Estimates from a network trained on simulations for materials that may not exist (not simulated directly).

CaY2BeO5 [P1] was studied in ML-hybrid DFT (HSE06), where its estimated band gap equals 5.59 eV.

KCuScSnS4 [P3_1] was studied in ML-hybrid DFT (HSE06), where its estimated band gap equals 1.17 eV.

Within ML-hybrid DFT (HSE06), Ba2SrBeO4 [P2_1/c] is found to have an estimated band gap of 4.58 eV.

KZnH3 [P6_3/mmc] was studied in ML-hybrid DFT (HSE06), where its estimated band gap equals 3.72 eV.

Rb2TeSe4 [C2/m] was studied in ML-HSE06 with spin-orbit coupling, where its estimated band gap equals 1.46 eV.

Within ML-hybrid DFT (HSE06), Ca3Al4Ga2Sn9Te18 [C2/m] is found to have an estimated band gap of 0.60 eV.

TlLiPuS3 [Cmcm] was studied in ML-hybrid DFT (HSE06), where its estimated band gap equals 1.29 eV.

Pt(HF2)F4 [C2/m] was studied in ML-hybrid DFT (HSE06), where its estimated band gap equals 1.92 eV.

Within ML-HSEsol, BaInSbTe [I4_1/a] is found to have an estimated band gap of 0.88 eV.

Within ML-hybrid DFT (HSE06), C11H13AsO4 [P-1] is found to have an estimated band gap of 4.42 eV.

Within ML-hybrid DFT (HSE06), Na2CuIn3Ge6N12 [Pc] is found to have an estimated band gap of 1.66 eV.

Within ML-hybrid DFT (HSE06), Te16H21BrO [P2_1] is found to have an estimated band gap of 1.43 eV.